Machine-learning estimates:

Formula	Space group	Method	Surface energy σ [J m-2]
cubic Lu<sub>2</sub>RhIr(111) surface	Fm-3m	ML-r²SCAN	1.9
hexagonal Zr<sub>3</sub>TlC<sub>2</sub>(10-10) surface	P6<sub>3</sub>/mmc	ML-r²SCAN	1.9
hexagonal GaBe<sub>2</sub>(10-11) surface	P6/mmm	ML-GGA-PBEsol	1.0
tetragonal Sc<sub>5</sub>Si<sub>4</sub>(100) surface	P4<sub>1</sub>2<sub>1</sub>2	ML-r²SCAN	1.5